Machine-learning estimates, not calculations

compound, theory, remark, work of separation [J/m²]
P42/mnm CrO2(101) on I4122 CdAs2(110), ML-predicted r2SCAN+rVV10, this method failed a lab check: work of separation, 1.1
rhombohedral Bi3Se4(0001) on top of α-W(110), ML-predicted r2SCAN+rVV10, -, 2.2
interface between CuAu(101) and Mo2C(101) (ζ-Fe2N structure), ML-predicted r2SCAN+rVV10, "this method has passed no lab check, and failed one on pairs that react", 2.9
hexagonal ZrB2(10-11) on top of bcc Ra(110), ML-predicted r2SCAN+rVV10, -, 1.6
antifluorite Ir2P(100) on top of cubic Laves phase HfMo2(111), ML-predicted r2SCAN+rVV10, -, 6.6
orthorhombic BaPd(010) on top of chalcopyrite ZnSnSb2(110), ML-predicted r2SCAN+rVV10, this method failed a lab check: work of separation, 1.1
Im-3m V(110) on Pca21 ZrO2(100), ML-predicted r2SCAN+rVV10, this method failed a lab check: work of separation, 2.9
AlB2-type YSi2(10-10) on top of L12 NbIr3(100), ML-predicted r2SCAN+rVV10, -, 6.3